Machine-learning estimates, not calculations

Within ML-estimated HSE06, the N_O-Ga_O associate in alpha-quartz silica (space group P3221) is found to have a pairing energy for Ga_O^{••} + N_O^{×} → (Ga_O-N_O)^{••} (energy released on pairing) of 3.67 eV.
Cd on Hf's site next to Ti on Hf's site in HfZrO4 (space group Pc) (an ordered alloy) was studied in ML-HSE06, where its pairing energy for Cd_Hf′′ + Ti_Hf′ → (Cd_Hf-Ti_Hf)′′′ (energy released on pairing) equals -0.16 eV.
The Li_i-V_In associate in bixbyite indium oxide was studied in ML-HSE06 (remark: shallow levels aren't counted), where its charge-state transition level (+2/+1) under the CBM equals 2.16 eV.
The Ti_Si-Mn_Si associate in 4H-silicon carbide (space group P63mc) was studied in surrogate HSE06 (remark: shallow levels aren't counted), where its charge-state transition level (+1/0) referenced to the VBM equals 0.89 eV.
Within ML-predicted r2SCAN, interstitial Ga (Ga_i) diffusion in wurtzite aluminum nitride (space group P63mc) (charge state -1) is found to have a migration barrier of 1.47 eV.
Within estimated HSE06, the Mn_i-P_Ga associate in beta-gallium oxide (space group C2/m) (remark: shallow levels aren't counted) is found to have a charge-state transition level (+4/+3) referenced to the VBM of 2.01 eV.
Within estimated HSE06, the Au_Si-Al_Si associate in silicon-I is found to have a pairing energy for Al_Si′ + Au_Si^{•} → (Al_Si-Au_Si)^{×} (energy released on pairing) of 1.14 eV.
The complex formed by boron incorporated on the zinc sublattice and indium incorporated on the zinc sublattice in wurtzite zinc oxide (space group No. 186) was studied in estimated HSE06, where its pairing energy for neutral defects (energy released on pairing) equals -0.36 eV.
Within ML-HSE06, the Ni_i-Se_F associate in alpha-calcium fluoride is found to have a pairing energy for Se_F^{•••} + Ni_i^{••} → (Se_F-Ni_i)^{•••••} (energy released on pairing) of -1.62 eV.
Within surrogate HSE06, the C_i-Sn_Si associate in β-silicon nitride (remark: shallow levels aren't counted) is found to have a charge-state transition level (−1/−2) under the CBM of 2 eV.
Within ML-HSE06, the O_i-F_i associate in diamond (carbon) (remark: shallow levels aren't counted) is found to have a charge-state transition level (0/−1) referenced to the VBM of 0.43 eV.
Within surrogate HSE06, In on Hf's site next to Si on O's site in monoclinic HfO2 (space group P21/c) is found to have a pairing energy for In_Hf′ + Si_O^{••••} → (In_Hf-Si_O)^{•••} (energy released on pairing) of 1.78 eV.